| formula | space group | case | method | surface energy per unit area [J/m²] |
|---|---|---|---|---|
| LaScCCl2 | P21/m | (001) surface | ML-r²SCAN | 0.04 |
| Pr<sub>3</sub>UN<sub>4</sub> | P2/c | (010) face | ML-r2SCAN+rVV10 | 1.33 |